# A fitted model's guesses for real and hypothetical materials

Dy2MgS4 (I-42d, #122), (1 1 0)-oriented surface
functional: ML-r²SCAN
specific surface energy: 0.74 J/m2

B2S3 (P3_121, #152), (01-12)-oriented surface, from the bulk band edges
functional: ML-HSE06
ionisation energy: 6.78 eV

K2Na3In4I9 (I4/mmm, #139)
functional: ML-HSE06
estimated energy band gap: 1.93 eV

Pbcn Mo2C(010) with a P2/c GdTaO4(11-1) overlayer
functional: ML-r2SCAN+rVV10
remark: this method failed a lab check
separation work: 2.34 J/m2

amorphous N94Al6 oxynitride with 83% N
functional: ML-r2SCAN+rVV10
remark: a learned potential made the glass
density: 3.22 g/cc

Nb2Rh2In (P4/mbm, #127)
functional: ML-r²SCAN
heat of formation: -0.41 eV atom⁻¹

Zr2Mn (P4_2/mnm, #136), (1 1 0)-oriented surface
functional: ML-PBEsol
specific surface energy: 2.05 J/m2

Sr2GeO4 (Pnma, #62)
functional: ML-r²SCAN
static dielectric constant: 8.2

CaSe3O10 (P2_1/c, #14), (0 0 1)-oriented surface
functional: ML-r²SCAN
ionisation energy: 8.80 eV

Ga(010)–Sr-ended SrZrO3(101) interface
functional: ML-r2SCAN+rVV10 with HSE06 band edges
φBn: 1.42 eV

P6_3/mmc Cr2AlC(0001) contact on I4/mmm Rb2HgO2(110)
functional: ML-r2SCAN+rVV10 with HSE06 band edges
remark: this method failed a lab check
φBn: 0.67 eV

Si-Al-O-N glass (cation ratio Si:Al = 64:36, N/(N+O) = 0.12)
functional: ML-r²SCAN
remark: a learned potential made the glass
estimated energy gap including band tails: 3.98 eV

Mg (Im-3m), dilute Co solute
functional: ML-r²SCAN
impurity solution energy relative to its pure element: 0.78 eV

P4/nmm HfSiS(001) on I4/mmm La2O2Te(102)
functional: ML-r2SCAN+rVV10 with HSE06 band edges
remark: this method failed a lab check
φBn: 2.64 eV

AlP0.5625As0.4375/Al0.4375In0.5625P heterojunction grown on GaAs(110)
functional: ML-HSE06 with spin–orbit coupling
remark: this method failed a lab check
electron barrier from AlAs0.4375P0.5625 into In0.5625Al0.4375P: 0.18 eV

Pt3Sn(111)–Y2SiO5(−111) interface
functional: ML-r2SCAN+rVV10 with HSE06 band edges
φBn: 3.65 eV

YMgZn4 (P6/mmm, #191), (0001)-oriented surface
functional: ML-r²SCAN
specific surface energy: 1.17 J/m2

a-P0.7Ga0.3O1.5 gate dielectric on InP
functional: ML-r2SCAN with hybrid band edges, after melting in r2SCAN
remark: this method failed a lab check
conduction-edge offset (barrier for electrons): 3.89 eV

RuMo2Te4 (P-1, #2)
functional: ML-r2SCAN+rVV10
static dielectric constant: 19.7

Y3MgFe2 (P4/mmm, #123)
functional: ML-r2SCAN, quasi-harmonic to first order
average linear CTE at 300 K (r2SCAN): 13.4 10⁻⁶/K

AlReIr (P2_1/c, #14)
functional: ML-r²SCAN
Drude plasma frequency: 2.73 eV

Au(111) on Li2SiO3(100) (lithium metasilicate structure)
functional: ML-r2SCAN+rVV10
remark: this method failed a lab check
ideal work of separation (W_sep): 0.47 J/m2

Bi2MgO4 (C2/m, #12)
functional: ML-r²SCAN
high-frequency relative permittivity: 4.99

Na8TiMn2TcO10 (P-4, #81)
functional: ML-r²SCAN
heat of formation: -1.99 eV atom⁻¹